Estimated by a model fitted to DFT

Calculations on fcc Cu(100) on cubic NaCl(100) with estimated r2SCAN+rVV10 (remark: this method failed a lab check: work of separation) yield a work of separation W<sub>sep</sub> of 0.39 J/m². Calculations on hexagonal Ti(0001) on cubic V<sub>3</sub>Sb(100) with estimated r2SCAN+rVV10 yield a work of separation W<sub>sep</sub> of 4.38 J/m². With estimated r2SCAN+rVV10, we obtain for tetragonal CoSn<sub>2</sub>(110) on cubic NaCl(100) (remark: this method failed a lab check: work of separation) a work of separation W<sub>sep</sub> of 0.24 J/m². With estimated r2SCAN+rVV10, we obtain for rock-salt NdSb(100) on hexagonal La<sub>10</sub>Si<sub>8</sub>O<sub>3</sub>(10-10) a work of separation W<sub>sep</sub> of 1.22 J/m².